Estimated by a model fitted to DFT

At the ML-estimated HSE06 level, a complex of Br on the O sublattice and Sc substituting for Hf at nearest-neighbour separation in HfO2 (Pca21) shows a binding energy evaluated at mid-gap of 0.59 eV. According to surrogate HSE06, Bi in place of one Si atom next to P in place of one C atom in 4H-SiC has a binding energy (positive if they attract) (between neutral defects) of 1.48 eV.